Learned estimates of DFT results for materials that may not exist.

* Tl2Al2BaSi3O11 (P-421m, tetragonal): ML-r2SCAN meta-GGA CBM effective mass 0.88 m_e
* CuNi2TeO6 (R3): ML-r²SCAN+U CBM effective mass 7.0 m_e
* CsCaScBr6 (P21): ML-r²SCAN+rVV10 CBM effective mass 14.2 m_e
* PuFeAc2O8 (P-1, triclinic): ML-r²SCAN+U CBM effective mass 7.3 m_e